Machine-learning estimates, not calculations

ML-r²SCAN+rVV10 gives orthorhombic BaZnF4(010) with a cubic TiCoSb(110) overlayer a work of interfacial separation of 0.78 J/m². ML-r²SCAN+rVV10 predicts that cubic ScSb(100) with a CrB-type NiB(110) overlayer has a work of interfacial separation of 2.21 J/m². ML-r²SCAN+rVV10 predicts that hexagonal YCu5(0001) with a hexagonal Y5Ge3(0001) overlayer has a work of interfacial separation of 2.67 J/m². ML-r²SCAN+rVV10 predicts that Mg(0001) on N-ended Ti3AlN(111) (antiperovskite structure) (remark: this method has passed no lab check, and failed one on pairs that react) has a work of separation (WoS) of 1.95 J/m². ML-r²SCAN+rVV10 gives rhombohedral BaTiO3(11-20) with a fcc Au(110) overlayer (remark: this method failed a lab check: work of separation) a work of interfacial separation of 0.9 J/m². ML-r²SCAN+rVV10 predicts that cubic TmAu(111) with a cubic Ir(111) overlayer has a work of interfacial separation of 3.86 J/m². ML-r²SCAN+rVV10 gives tetragonal SnO2(110) with a rock-salt TbAs(100) overlayer (remark: this method failed a lab check: work of separation) a work of interfacial separation of 1.41 J/m². ML-r²SCAN+rVV10 predicts that trigonal Ho2O2Se(01-11) with a CsCl-type PrCd(100) overlayer (remark: this method failed a lab check: work of separation) has a work of interfacial separation of 1.83 J/m². ML-r²SCAN+rVV10 predicts that orthorhombic Si2N2O(110) with an orthorhombic Sr2Si(100) overlayer has a work of interfacial separation of 2.54 J/m². ML-r²SCAN+rVV10 predicts that fcc Au(110) with a bcc Mo(100) overlayer has a work of interfacial separation of 3.62 J/m². ML-r²SCAN+rVV10 predicts that the interface between Bi(0001) and VB(111) (remark: this method has passed no lab check, and failed one on pairs that react) has a work of separation (WoS) of 1.23 J/m². ML-r²SCAN+rVV10 predicts that tetragonal SnO2(100) with a tetragonal Ga2AsP(100) [zincblende (110)] overlayer has a work of interfacial separation of 1.09 J/m².